Surrogate-model predictions

{"formula": "silicon", "case": "interstitial Fe next to interstitial O", "xc": "ML-predicted HSE06", "remark": "shallow levels aren't counted", "+1/0 charge-state transition energy above the VBM [eV]": 0.75}
{"formula": "β-Ga2O3", "case": "substitutional Zn on the Ga site as a nearest neighbour of substitutional P on the O site", "xc": "ML-predicted HSE06", "remark": "shallow levels aren't counted", "-1/-2 ionization level above the VBM [eV]": 3.25}
{"formula": "β-Si3N4", "case": "Ag on Si's site next to C on N's site", "xc": "ML-estimated HSE06", "remark": "shallow levels aren't counted", "+2/+1 thermodynamic level (from VBM) [eV]": 0.34}
{"formula": "hexagonal La2O3", "sg": "P-3m1", "case": "Si_La-Cl_i complex", "xc": "ML-HSE06", "remark": "shallow levels aren't counted", "E(+2/+1) − E_VBM [eV]": 2.29}
{"formula": "wurtzite ZnO", "sg": "P63mc", "case": "N_O substitution paired with interstitial F", "xc": "ML-HSE06", "remark": "shallow levels aren't counted", "transition level for +2/+1 relative to the VBM [eV]": 0.79}
{"formula": "rutile SnO2", "case": "F substituting for O and an extra Cu atom between lattice sites side by side", "xc": "ML-HSE06", "remark": "shallow levels aren't counted", "ε(+2/0) − E_V [eV]": 2.79}
{"formula": "low quartz (SiO2)", "case": "vanadium in an interstitial position neighboring a vacancy on the oxygen sublattice", "xc": "surrogate HSE06", "remark": "shallow levels aren't counted", "transition level above valence band (+2/+1) [eV]": 3.06}
{"formula": "HfZrO4", "sg": "Pc", "case": "Li_Zr-Re_Hf pair, an ordered alloy", "xc": "ML-estimated HSE06", "remark": "shallow levels aren't counted", "(0/-1) level measured from the valence band maximum [eV]": 2.96}
{"formula": "bixbyite Sc2O3", "case": "Cl at an O site next to Hf in place of one Sc atom", "xc": "surrogate HSE06", "remark": "shallow levels aren't counted", "position of the +2/+1 level above the VBM [eV]": 4.67}
{"formula": "3C-SiC", "case": "B_Si-Mg_Si pair", "xc": "estimated HSE06", "remark": "shallow levels aren't counted", "transition level above valence band (-1/-2) [eV]": 1.2}
{"formula": "alpha-Ge", "case": "B_Ge-Mn_i pair", "xc": "estimated HSE06", "remark": "shallow levels aren't counted", "+1/0 level relative to the VBM [eV]": 0.47}
{"formula": "polar orthorhombic HfO2", "case": "Be on Hf's site next to Sn on Hf's site", "xc": "estimated HSE06", "remark": "shallow levels aren't counted", "transition level above valence band (0/-2) [eV]": 1.45}
{"formula": "rock-salt MgO", "case": "Mn_Mg-Sb_Mg pair", "xc": "ML-HSE06", "remark": "shallow levels aren't counted", "transition level for +2/+1 relative to the VBM [eV]": 3.08}
{"formula": "alpha-SnO", "case": "N at a site normally held by O and one S atom in place of a host O atom side by side", "xc": "ML-predicted HSE06", "remark": "shallow levels aren't counted", "transition level above valence band (+1/0) [eV]": 0.17}
{"formula": "zinc-blende GaSb", "sg": "F-43m", "case": "Sr_Ga-Ni_i pair", "xc": "estimated HSE06", "remark": "shallow levels aren't counted", "E(0/-1) − E_VBM [eV]": 0.13}
{"formula": "bulk 2H-MoS2", "case": "Zn on Mo's site next to a vacancy of S", "xc": "ML-predicted HSE06", "remark": "shallow levels aren't counted", "-1/-2 level, VBM-referenced [eV]": 0.96}
{"formula": "wurtzite AlN", "case": "C at a site normally held by N immediately neighbouring Sn occupying one Al site", "xc": "estimated HSE06", "remark": "shallow levels aren't counted", "thermodynamic charge transition level (+1/0) from the valence band [eV]": 0.91}
{"formula": "monoclinic ZrO2", "case": "Mn substituting for Zr in the first coordination shell of interstitial N", "xc": "surrogate HSE06", "remark": "shallow levels aren't counted", "transition level above valence band (+2/+1) [eV]": 1.46}
{"formula": "zinc-blende ZnSe", "sg": "F-43m", "case": "Ti on Zn's site next to interstitial Na", "xc": "estimated HSE06", "remark": "shallow levels aren't counted", "(+2/+1) level measured from the valence band maximum [eV]": 1.12}
{"formula": "diamond", "case": "B on C's site next to In on C's site", "xc": "ML-HSE06", "remark": "shallow levels aren't counted", "ε(0/-1) − E_V [eV]": 2.51}
{"formula": "α-Al2O3", "case": "Se at an O site beside a C_O substitution", "xc": "surrogate HSE06", "remark": "shallow levels aren't counted", "thermodynamic charge transition level (+6/+4) from the valence band [eV]": 0.85}
{"formula": "bixbyite In2O3", "case": "Y-on-In substitution directly beside a single In vacancy", "xc": "estimated HSE06", "remark": "shallow levels aren't counted", "thermodynamic charge transition level (+1/0) from the valence band [eV]": 0.85}
{"formula": "rhombohedral LaAlO3", "case": "nearest-neighbor pair of substitutional zinc on the lanthanum sublattice and molybdenum substituting for lanthanum", "xc": "estimated HSE06", "remark": "shallow levels aren't counted", "+3/+2 level, VBM-referenced [eV]": 0.2}
{"formula": "bulk 2H-WSe2", "case": "V_W vacancy beside substitutional C on the W sublattice", "xc": "ML-HSE06", "remark": "shallow levels aren't counted", "-1/-2 level, VBM-referenced [eV]": 0.82}